AgInSeS (Cc, No. 9), F atom occupying a S lattice site, growth conditions giving the lowest defect formation energy / ML-r2SCAN+rVV10 with HSE06 band edges (remark: further charges may be stable) / defect formation energy at mid-gap: 1.06 eV
Sc3TiRu4 (R-3m) / ML-r2SCAN / bulk modulus K: 171 GPa
Ta$_2$WN$_3$ (P$\bar{6}$2m, No. 189), (10$\bar{1}$0) surface / ML-r2SCAN / energy of nitrogen adsorption with the regularized-restored SCAN (r²SCAN) functional: -1.87 eV
Hf$_2$GeN$_4$ (Pmma, No. 51) / ML-HSE06 / ε$_∞$: 7.41